Mg3 N4 W1 [P$\bar{1}$], absolute temperature 300 K by ML-r2SCAN meta-GGA → isotopically pure lattice thermal conductivity 14 W/(m K)
F1 O17 Pr5 Se3 Si2 [P$\bar{1}$], bromine substitutional on oxygen (Br$_{O}$) by ML-HSE06 hybrid DFT (remark: further charges may be stable; 4f levels left out) → transition level above valence band (0/-1) 3.0 eV
Im-3m Na(110) on P42/mnm TiO2(110) by ML-r2SCAN+rVV10 with HSE06 band edges (remark: this method failed a lab check) → electron barrier 0.4 eV
a-In$_{10}$Sb$_{22}$Te$_{68}$ by ML-r2SCAN+rVV10 (remark: a learned potential made the glass) → density 5.8 g/cm³
Sb1 Se1 [R$\bar{3}$m] by ML-r2SCAN+D4 → estimated band gap 0.0 eV
Nb2Si2F3 [C2/c] by ML-r2SCAN meta-GGA (remark: without LO-TO splitting) → top optical phonon 606 cm-1
RhSi/InAlP$_2$(001) metal-semiconductor junction by ML-r2SCAN with HSE06 band edges (remark: this method failed a lab check) → electron barrier 1.2 eV
La1 Li1 O2 [P2$_1$/c] by ML-r2SCAN meta-GGA (remark: without LO-TO splitting) → top optical phonon 594 cm-1
C$_8$H$_7$N$_3$OS (320) surface [P2$_1$/c] by ML-r2SCAN+rVV10 → ionization energy 5.5 eV
a-SiO$_2$/a-HfO$_2$ (oxide layer: 75% Ca + 25% Pb) by ML-r2SCAN meta-GGA (remark: a learned potential made the glass; this method failed a lab check; the HfO2 is largely crystalline) → threshold shift -0.91 V
Cl4 Eu1 Nd3 O4 [Pmm2] by ML-r2SCAN meta-GGA → mean electron mass 9 m_e
B8 Cr1 V1 [P2/m], interchange of one B atom and one V atom, charge: 0 by ML-r2SCAN meta-GGA → energy to exchange two nearby atoms 5.1 eV